1. MgSc2O4 (Imma), Mg vacancy, in the growth that favours it most: ML-r²SCAN with HSE06 band edges (remark: further charges may be stable) formation energy at the VBM for charge state 0 4.69 eV
2. BaAgScSe3 (P21/m), N on Se's site, in the growth that favours it most: ML-r²SCAN+rVV10 with HSE06 band edges (remark: further charges may be stable) formation energy at the VBM for charge state 0 3.02 eV
3. Ra2ZnS3 (radium zinc sulfide) (Pnma), Ra_Zn center, optimal growth conditions for forming the defect: ML-r²SCAN with HSE06 band edges (remark: further charges may be stable) formation energy at the VBM for charge state 0 2.27 eV
4. ZrHfSi2O8 (I-4m2), Cl_O center, optimal growth conditions for forming the defect: ML-r²SCAN with HSE06 band edges (remark: further charges may be stable) formation energy at the VBM for charge state 0 4.14 eV
5. CdLa3GeSe7 (P63), Li_Cd center, optimal growth conditions for forming the defect: ML-r²SCAN+rVV10 with HSE06 band edges (remark: further charges may be stable) formation energy at the VBM for charge state 0 0.39 eV
6. CaC2O4 (Pmna), Li_i center, optimal growth conditions for forming the defect: ML-r²SCAN with HSE06 band edges (remark: further charges may be stable) formation energy at the VBM for charge state 0 1.86 eV
7. CaAgSb (calcium silver antimonide) (Pnma), Li_i center, optimal growth conditions for forming the defect: ML-r²SCAN with HSE06 band edges (remark: further charges may be stable) formation energy at the VBM for charge state 0 1.60 eV
8. WMoS4 (tungsten molybdenum sulfide) (Cmm2), V_S center, optimal growth conditions for forming the defect: ML-r²SCAN+rVV10 with HSE06 band edges (remark: further charges may be stable) formation energy at the VBM for charge state 0 1.66 eV
9. monoclinic indium aluminum phosphide (InAl2P3) (Cc, #9), substitutional Er impurity at the In site, under the most favorable growth conditions for the defect: ML-r²SCAN with HSE06 band edges (remark: further charges may be stable) formation energy at the VBM for charge state 0 1.86 eV
10. ScAgTe2 (scandium silver telluride) (P-421m), N_Te center, optimal growth conditions for forming the defect: ML-r²SCAN+rVV10 with HSE06 band edges (remark: further charges may be stable) formation energy at the VBM for charge state 0 2.09 eV
11. Hg2Rb2Ge3O7 (R32), Cr_Ge center, optimal growth conditions for forming the defect: ML-r²SCAN with HSE06 band edges (remark: further charges may be stable) formation energy at the VBM for charge state 0 1.36 eV
12. Hg2Ge2AsP3 (C2), Ge_Hg center, optimal growth conditions for forming the defect: ML-r²SCAN with HSE06 band edges (remark: further charges may be stable) formation energy at the VBM for charge state 0 0.99 eV
13. Mg3ZnTe4 (I-42m), Dy on Zn's site, in the growth that favours it most: ML-r²SCAN+rVV10 with HSE06 band edges (remark: further charges may be stable) formation energy at the VBM for charge state 0 2.24 eV
14. LiBa2ReN4 (lithium barium rhenium nitride) (P21/m), Mo_Re center, optimal growth conditions for forming the defect: ML-r²SCAN with HSE06 band edges (remark: further charges may be stable) formation energy at the VBM for charge state 0 1.08 eV
15. Ca2Ge (calcium germanide) (Pnma), Na_Ca center, optimal growth conditions for forming the defect: ML-r²SCAN with HSE06 band edges (remark: further charges may be stable) formation energy at the VBM for charge state 0 0.45 eV
16. Nd2K5Si4O13F (P21/m), F_O center, optimal growth conditions for forming the defect: ML-r²SCAN with HSE06 band edges (remark: further charges may be stable) formation energy at the VBM for charge state 0 2.36 eV